Machine-learning estimates for possibly hypothetical materials (not calculations)

ML-HSE06+SOC run on Hg₀.₆₂₅Zn₀.₃₇₅S₀.₁₈₇₅Se₀.₈₁₂₅/CdMgSe (Cd content 18.75%) grown on InP(001) (remark: this method failed a lab check) finished: electron barrier from the first layer into the second = 1.46 eV
ML-HSE06 run on Sc₀.₅₄Mg₀.₂₈Si₀.₁₈O₁.₄₅ glass (remark: a learned potential made the glass) finished: predicted gap with tail states = 5.24 eV
ML-r2SCAN run on crystalline W3VN4 on amorphous HfO2 with 2 O/nm² between them (remark: a learned potential made the glass; this method failed a lab check) finished: effective work function = 4.37 eV
ML-r²SCAN with HSE06's shift run on Ta₀.₆₂Ba₀.₂₈Si₀.₁O₂.₀₃ glass (remark: a learned potential made the glass; this method failed a lab check) finished: predicted Tauc gap = 4.97 eV
ML-r²SCAN with HSE06 band edges run on TaMoN/In₂AsP (110) (remark: this method failed a lab check) finished: electron barrier = -0.12 eV
ML-r2SCAN run on Zr₂MgAl₃(0001) slab (R-3m) finished: work function = 3.62 eV
ML-r2SCAN run on Ba₄La₃BiO₄F₁₂ (P2/m) finished: formation energy = -3.81 eV/atom
ML-r2SCAN run on ordered K₂.₂₅Na₀.₇₅AcF₆ (P2₁/c) finished: electronic permittivity by r2SCAN = 2.03
ML-r²SCAN+rVV10 with HSE06 band edges run on cubic InSb (110) deposited on cubic InAs (110) finished: valence offset (film less substrate) = 0.43 eV
ML-r²SCAN+rVV10 run on Zn₀.₃₄Mg₀.₂₈Ga₀.₂₄Si₀.₁₄O₁.₂₆ glass (remark: a learned potential made the glass) finished: Young's modulus = 99 GPa
ML-r²SCAN+rVV10 run on YBeInTe₃ (Cmcm) (remark: without LO-TO splitting) finished: highest zone-center phonon frequency = 459 cm-1
ML-r²SCAN+rVV10 run on cubic LaRu₂ (111)/trigonal Ho₂O₂Se (01-11) (remark: this method failed a lab check) finished: work of separation = 1.21 J/m²